Estimates from a network trained on simulations for possibly hypothetical materials:

ML-r2SCAN+rVV10 run on AgS2Cl (2L) (remark: this method failed a lab check) finished: work of separation = 0.288 J/m²
ML-r2SCAN+rVV10 run on bilayer ZrO2 (remark: this method failed a lab check) finished: work of separation = 0.399 J/m²
ML-r2SCAN+rVV10 run on bilayer Au2AsI2 (remark: this method failed a lab check) finished: work of separation = 0.291 J/m²
ML-r2SCAN+rVV10 run on Na2Hf(OH)6 (2L) (remark: this method failed a lab check) finished: work of separation = 0.456 J/m²